Estimates, from a fitted model

# ML-estimated highest Raman-active frequency [wavenumbers]; ML-estimated formation enthalpy [eV atom⁻¹]; ML-estimated volume per atom V₀ [Å³]
Sm2Te2Se: 170 -1.8 31
Mo6O2Cl4: 660 -0.9 17.8
Mg7Mn2Ni3O14: 670 -2.4 9.7
La2Os3MoO12 (space group Pnma): 790 -2.1 12.8
Sb2Te3O12: 840 -1.3 14.1
Gd2ScFe2ClO7: 730 -2.9 13.5
Ta2Nb2C3: 690 -0.70 12.3
Sm3Ti2Ga3Si7: 390 -0.63 18.1
PKPd3O9 (space group P-6c2): 910 -1.2 14.0
Mg2As0.2V1.8O7 (space group C2/m): 1000 -2.7 12.0
Zr2Ge2Sb2Te10S: 260 -0.50 29
TlVSe2: 270 -0.68 23
Te2As2O: 520 -0.37 25
RbCd2AgSe2S: 290 -0.76 27
SeF6 (selenium hexafluoride): 840 -1.6 14.8
Ba3Br2O2: 340 -2.9 27
Cr2Re4O11: 790 -1.8 10.5
Al0.0479In0.0394Ga0.9101Se1.0026: 360 -0.8 25
AlCrNiO4: 750 -2.5 9.7
Ba16H8N2Cl2O2: 660 -1.1 30
Ca13Cd3Sn3H20: 940 -0.56 15.6
MnCN1.96O0.04 (space group R-3m): 2000 -0.25 11.8
Tl3MoPbNCl6: 690 -1.0 26
ErCdGa: 200 -0.54 22